Neural-network predictions for materials that may not exist (not simulated directly).

We ran ML-r²SCAN+rVV10 on Ag3Dy2CsTe5 (space group Cmcm) (temperature: 300) and found that its mean lattice thermal conductivity with one isotope of each element at 300 K by the Boltzmann equation in r2SCAN is 0.67 W/(m K).